Surrogate-model predictions

At the estimated r2SCAN+rVV10 level, strontium zirconate (110) [Pm-3m] with a Mo₃Al₂C(110) [P4₁32] overlayer (remark: this method failed a lab check: work of separation) shows a work of separation W_sep of 1.8 J/m2.